Rough figures, taken from calculations and perturbed at random.

For reference, the approximate r2SCAN (VASP, relaxed) ΔΦBn for a-Ti0.50Si0.50/Si interface model 11 with P_Si in plane 4 (site 1, 4 Si in the first shell) is -0.2 eV.
Method: approximate r2SCAN+rVV10 with HSE06 band edges; property: valence-band offset (CdS minus ZrSiO4); structure: hexagonal CdS (10-10) on ZrSiO4 (100); value: 3.12 eV.
The approximate DFT (r2SCAN) functional places the lowest energy found at a separation of 3.85 Å relative to the nearest-neighbor pair (charge state -1) for the Pt-Sb pair (Pt_Si–Sb_Si) in Si at 0.0 eV.
[approximate hybrid DFT (HSE06)] The (1-/2-) level's depth below the conduction band minimum for the Li-Zn pair (Li_Ga–Zn_Ga) in β-Ga2O3 (C2/m) is about 2.62 eV.
Question: For diffusion of the Pd_Ru-v_Ru complex in Ru, what is the monovacancy formation energy in approximate DFT (r2SCAN)? Answer: about 3.13 eV.
